Machine-learning estimates, not calculations

tetragonal ZrSiO$_{4}$ [I4$_{1}$/amd], Re–F complex (Re$_{Zr}$–F$_{O}$) by ML-predicted HSE06 hybrid DFT -> binding energy of the complex for (F$_{O}$-Re$_{Zr}$)$^{•}$ formed from F$_{O}^{•}$ + Re$_{Zr}^{×}$ (positive = bound) 0.18 eV